ML estimates (not calculations):

Compound  Space group  Case  Functional  Remark  Result
ZrFeN2  P-6m2  -  ML-r²SCAN  -  formation energy from the elements -0.94 eV/atom
C10H21ClCuS3Si  P-1, No. 2  -  ML-r2SCAN+rVV10  -  electron effective mass 10.5 m_0
Zr  P6/mmm, No. 191  dilute Se solute  ML-r²SCAN  -  dissolution energy from the elemental solute -1.29 eV
BaLu2O4  Pnma, No. 62  -  an ML model of a calculation of effective masses (r2SCAN on HSE06's structure, without spin-orbit coupling)  -  average hole effective mass 2.88 m_0
C3H8N2O2  P21/c, No. 14  -  ML-r2SCAN+rVV10  -  formation energy from the elements -0.47 eV/atom
In0.625Ga0.375As0.9375P0.0625/GaPSb (Sb fraction 0.75) heterojunction, pseudomorphic on Al0.375Ga0.625P(001)  -  -  ML-HSE06 + spin-orbit coupling  this method failed a lab check  ΔEv (In0.625Ga0.375As0.9375P0.0625 relative to GaP0.25Sb0.75) -0.67 eV
orthorhombic dimolybdenum carbide (010) on rhombohedral alumina (0001)  -  -  ML-r2SCAN+rVV10 with HSE06 band edges  this method failed a lab check  electron Schottky barrier 4.00 eV
amorphous NTeO (atomic ratio N:Te:O = 44:50:6, 3.077 g/cm3)  -  -  ML-r2SCAN+rVV10  a learned potential made the glass  elastic modulus (E) 78 GPa